Estimates for ideal, clean interfaces

Cmcm YSi(111) grown on P-3m1 Sm2O2S(0001) by estimated r2SCAN+rVV10 (remark: this method failed a lab check: work of separation) → work of separation 1.39 J/m^2
Fd-3m MgCu2(111) grown on Fm-3m PbF2(111) by estimated r2SCAN+rVV10 (remark: this method failed a lab check: work of separation) → work of separation 1.03 J/m^2
Cmcm HfSi2(010) grown on Cmcm Ca3VN3(100) by estimated r2SCAN+rVV10 (remark: this method failed a lab check: work of separation) → work of separation 1.9 J/m^2
I4/mmm HfH2(101) grown on Pna2_1 MgSiN2(010) by estimated r2SCAN+rVV10 (remark: this method failed a lab check: work of separation) → work of separation 1.53 J/m^2
I4/mcm CuAl2(110) grown on Fm-3m Cs2TeCl6(111) by estimated r2SCAN+rVV10 (remark: this method failed a lab check: work of separation) → work of separation 0.47 J/m^2
Pm-3m YZn(111) on R-3c AlF3(10-11) by estimated r2SCAN+rVV10 (remark: this method failed a lab check: work of separation) → work of separation 1.5 J/m^2
R32 Ni3S2(01-12) grown on Pm-3m ScPt(110) by estimated r2SCAN+rVV10 → work of separation 2.81 J/m^2
P6_3/mmc Ti3SiC2(0001) grown on Fm-3m CeO2(111) by estimated r2SCAN+rVV10 (remark: this method failed a lab check: work of separation) → work of separation 3.79 J/m^2
TiAl(101) on BeO(10−10) (wurtzite structure) by estimated r2SCAN+rVV10 (remark: this method failed a lab check: a work of adhesion's change between two substrates) → work of separation 0.72 J/m^2
Cmcm Hf3AlN(010) grown on Pm-3m RbCaF3(100) by estimated r2SCAN+rVV10 (remark: this method failed a lab check: work of separation) → work of separation 1.17 J/m^2
Cmcm NbB(111) grown on P4_2/mnm ZnF2(101) by estimated r2SCAN+rVV10 (remark: this method failed a lab check: work of separation) → work of separation 1.76 J/m^2
P4_2/mnm RuO2(100) grown on R-3m Bi(0001) by estimated r2SCAN+rVV10 → work of separation 0.64 J/m^2
Pmmn TaNi3(001) grown on P4/mbm Hf3Si2(100) by estimated r2SCAN+rVV10 → work of separation 4.09 J/m^2
R-3m Pt2Te3(0001) grown on F-43m CuI(110) by estimated r2SCAN+rVV10 (remark: this method failed a lab check: work of separation) → work of separation 0.2 J/m^2
Pm-3m NbO(110) on C2/c LiTa3O8(110) by estimated r2SCAN+rVV10 (remark: this method failed a lab check: work of separation) → work of separation 1.38 J/m^2
Pmn21 Te2SO7(010) on I-42d CuInTe2(001) by estimated r2SCAN+rVV10 → work of separation 0.36 J/m^2